- Sr2FeCd (0001) surface in P63/mmc: ML-RPBE RPBE adsorption energy of N -0.54 eV
- RaSrSiS4 in P21/m: ML-r²SCAN isotropic average of the lattice thermal conductivity tensor at 300 K without isotopic disorder (phonon Boltzmann equation, r2SCAN meta-GGA) 0.70 W m⁻¹ K⁻¹
- Hf8Mo4As2PO18 in P21: ML-HSE estimated band gap 1.05 eV
- amorphous Si18Sn10Se72: ML-r2SCAN with HSE06's shift (remark: a learned potential made the glass; this method failed a lab check) estimated E_Tauc 1.44 eV
- Pmn21 AgCd2GaS4(100) on Cmcm V2B3(111): ML-r2SCAN+rVV10 (remark: this method failed a lab check) work of separation W_sep 1.46 J/m²
- Os–AlGaN2 (10-10) interface: ML-r2SCAN with HSE06 band edges (remark: this method failed a lab check) Schottky barrier Φn 2.19 eV
- Y2ZrGa6SeS13 in P1: ML-r2SCAN+rVV10 (remark: without LO-TO splitting) highest-frequency Γ mode without LO–TO splitting 406 cm^-1
- YZnInS3 in Cmcm: ML-r²SCAN shear modulus G 17.2 GPa
- cubic CoSi2 (110) contact to cubic InAs (110): ML-r2SCAN+rVV10 with HSE06 band edges (remark: this method failed a lab check) Schottky barrier Φn -0.44 eV
- Ga11Si26Te4Se59 glass: ML-r2SCAN+D3 (remark: a learned potential made the glass) estimated band gap excluding tail states 2.07 eV
- CaNiGaZn3 in Pmma: ML-r²SCAN plasma frequency 4.58 eV
- orthorhombic Sb2S3 (100)/tetragonal Ga2AsP (100) [zincblende (110)] heterointerface: ML-r2SCAN+rVV10 with HSE06 band edges valence-band edge of the film above that of the substrate -1.04 eV
- TeO_x-inserted amorphous SiO2/HfO2 at a cation dose of 10.9×10¹⁴ cm⁻²: ML-r²SCAN (remark: a learned potential made the glass; this method failed a lab check; the HfO2 is largely crystalline) Vt shift -0.913 V
- La2ZnSnO6 in Ama2: ML-DD-r2SCANH with spin-orbit coupling estimated band gap 5.06 eV
- La6TeO12 in R-3, (3-1-21) surface: ML-r2SCAN+rVV10 γ_surf 1.07 J/m²
- P21/c La2Si2O7(011) on Fmmm Rb2P3(111): ML-r2SCAN+rVV10 (remark: this method failed a lab check) work of separation W_sep 0.77 J/m²
- LuPb electrode on ZrO2, with 4.5 O/nm² at the interface: ML-r²SCAN (remark: a learned potential made the glass) unrelaxed W_sep 4.19 J/m²
- Ru (0001)–LiF (110) interface: ML-r2SCAN+rVV10 with HSE06 band edges Schottky barrier Φn 6.19 eV
- Ge15As29Te24Se14S18 glass: ML-r2SCAN+D3 (remark: a learned potential made the glass) formation energy E_f -0.02 eV/atom
- chalcopyrite-type BeSiP2, phosphorus-on-silicon antisite defect (PSi), at the defect's most favorable μ limit: ML-r2SCAN with HSE06 band edges (remark: further charges may be stable) midgap formation energy 0.49 eV
- AgSbSe2 in Pnma: ML-r2SCAN and r2SCAN+rVV10 electronic part of the relative permittivity (εel) 12.6
- β-Al0.75Ga1.25O3–β-Al1.5Ga0.5O3 heterointerface on β-Ga2O3(001): an ML model of a dielectric-dependent hybrid with spin–orbit coupling (remark: this method failed a lab check) valence-band edge of the first layer above that of the second layer 0.23 eV
- Ca6Ta2Nb3InGe3 in P-6m2, neutral germanium vacancy (VGe), Ge-rich conditions: ML-r²SCAN formation energy 3.40 eV
- AlSiV2O6 in R3: ML-HSE estimated band gap 1.71 eV